# ML estimates for possibly hypothetical materials

Pm-3m Cu3Au(100) on F-43m CdTe(100); ML-r²SCAN+rVV10 with HSE06 band edges (remark: this method failed a lab check); Schottky barrier Φ_n: 0.50 eV
orthorhombic PbZrO3(100) contacted by hexagonal Ru(10-10); ML-r²SCAN+rVV10 with HSE06 band edges (remark: this method failed a lab check); Schottky barrier Φ_n: 2.02 eV
trigonal TiS2(0001) contacted by hexagonal LaGa2(10-12); ML-r²SCAN+rVV10 with HSE06 band edges (remark: this method failed a lab check); Schottky barrier Φ_n: 0.19 eV
chalcopyrite CaGeN2(110) contacted by cubic Nb3Pt(100); ML-r²SCAN+rVV10 with HSE06 band edges (remark: this method failed a lab check); Schottky barrier Φ_n: 1.74 eV
Fm-3m Ag(100) on Fm-3m Rb2PbCl6(100); ML-r²SCAN+rVV10 with HSE06 band edges (remark: this method failed a lab check); Schottky barrier Φ_n: 0.26 eV
tetragonal TlSe(211) contacted by cubic TiN(100); ML-r²SCAN+rVV10 with HSE06 band edges (remark: this method failed a lab check); Schottky barrier Φ_n: 0.11 eV
R-3m PtCoO2(01-12) on P3121 Se(10-10), fit 2; ML-r²SCAN+rVV10 with HSE06 band edges (remark: this method failed a lab check); Schottky barrier Φ_n: 0.78 eV
tetragonal Cu2HgGeS4(001) contacted by tetragonal YSi2(001); ML-r²SCAN+rVV10 with HSE06 band edges (remark: this method failed a lab check); Schottky barrier Φ_n: 0.20 eV
tetragonal Sr2ZnN2(110) contacted by WC-type MoP(0001); ML-r²SCAN+rVV10 with HSE06 band edges (remark: this method failed a lab check); Schottky barrier Φ_n: 0.04 eV
hexagonal LiO(0001) contacted by cubic RuAl(100); ML-r²SCAN+rVV10 with HSE06 band edges (remark: this method failed a lab check); Schottky barrier Φ_n: 2.98 eV
Fm-3m Cu(100) on P2/c YTaO4(001), fit 2; ML-r²SCAN+rVV10 with HSE06 band edges (remark: this method failed a lab check); Schottky barrier Φ_n: 1.03 eV
P-3m1 Sb2Te(0001) on Pmc21 AlInN2(100) [wurtzite (11-20)]; ML-r²SCAN+rVV10 with HSE06 band edges (remark: this method failed a lab check); Schottky barrier Φ_n: 0.87 eV
P63/mmc Hf2S(0001) on P63/mmc GaSe(0001); ML-r²SCAN+rVV10 with HSE06 band edges (remark: this method failed a lab check); Schottky barrier Φ_n: 1.36 eV
anti-Ruddlesden–Popper Ca4Bi2O(001) contacted by cubic Co2MnSi(111); ML-r²SCAN+rVV10 with HSE06 band edges (remark: this method failed a lab check); Schottky barrier Φ_n: 0.51 eV
P21/m HfTe3(10-1) on Fd-3m Si(111); ML-r²SCAN+rVV10 with HSE06 band edges (remark: this method failed a lab check); Schottky barrier Φ_n: 0.49 eV
cubic CeO2(111) contacted by B2 TiTc(100); ML-r²SCAN+rVV10 with HSE06 band edges (remark: this method failed a lab check); Schottky barrier Φ_n: 0.77 eV
cubic In2O3(110) contacted by hexagonal Ni3N(0001), lattice match 2; ML-r²SCAN+rVV10 with HSE06 band edges (remark: this method failed a lab check); Schottky barrier Φ_n: -0.19 eV
R-3m PtCoO2(11-20) on P41212 SiO2(100), fit 4; ML-r²SCAN+rVV10 with HSE06 band edges (remark: this method failed a lab check); Schottky barrier Φ_n: 4.13 eV
tetragonal CuGaTe2(110) contacted by bcc Mo(110); ML-r²SCAN+rVV10 with HSE06 band edges (remark: this method failed a lab check); Schottky barrier Φ_n: 0.49 eV
trigonal Ge2Sb2Te5(0001) contacted by cubic SrTl(110); ML-r²SCAN+rVV10 with HSE06 band edges (remark: this method failed a lab check); Schottky barrier Φ_n: -0.08 eV
Imm2 Cu2GeTe3(121) on Pnma LaYO3(001); ML-r²SCAN+rVV10 with HSE06 band edges (remark: this method failed a lab check); Schottky barrier Φ_n: 3.78 eV
α-SnWO4(100) contacted by cubic YH2(111), lattice match 2; ML-r²SCAN+rVV10 with HSE06 band edges (remark: this method failed a lab check); Schottky barrier Φ_n: 0.09 eV
rhombohedral AlF3(11-20) contacted by orthorhombic Cr3C2(101); ML-r²SCAN+rVV10 with HSE06 band edges (remark: this method failed a lab check); Schottky barrier Φ_n: 3.14 eV
P4/mmm CoPt(101) on I4/mmm Sr4As2O(001); ML-r²SCAN+rVV10 with HSE06 band edges (remark: this method failed a lab check); Schottky barrier Φ_n: 0.42 eV
Fm-3m CoSi2(110) on P-3m1 ZrS2(0001); ML-r²SCAN+rVV10 with HSE06 band edges (remark: this method failed a lab check); Schottky barrier Φ_n: 0.28 eV
tetragonal Ba2ZnN2(110) contacted by bcc Nb(110); ML-r²SCAN+rVV10 with HSE06 band edges (remark: this method failed a lab check); Schottky barrier Φ_n: -0.13 eV
cubic ZnSe(110) contacted by hexagonal LaCu2(10-10); ML-r²SCAN+rVV10 with HSE06 band edges (remark: this method failed a lab check); Schottky barrier Φ_n: 0.67 eV
paraelectric BaAl2O4(0001) contacted by tetragonal Mo5Si3(110); ML-r²SCAN+rVV10 with HSE06 band edges (remark: this method failed a lab check); Schottky barrier Φ_n: 1.54 eV
orthorhombic Sr2SnS4(010) contacted by hexagonal NbN(10-10); ML-r²SCAN+rVV10 with HSE06 band edges (remark: this method failed a lab check); Schottky barrier Φ_n: 2.71 eV
Fd-3m ZrW2(111) on R-3 MgPSe3(0001); ML-r²SCAN+rVV10 with HSE06 band edges (remark: this method failed a lab check); Schottky barrier Φ_n: 1.58 eV
layered LiNbO2(0001) contacted by fcc Al(110); ML-r²SCAN+rVV10 with HSE06 band edges (remark: this method failed a lab check); Schottky barrier Φ_n: 2.11 eV
P4/mmm CoPt(101) on C2/c BiO2(11-1); ML-r²SCAN+rVV10 with HSE06 band edges (remark: this method failed a lab check); Schottky barrier Φ_n: 0.34 eV